Output of a DFT surrogate (not first-principles results):

## chalcopyrite CaGeN$_2$
ML-r²SCAN results
static dielectric constant: 15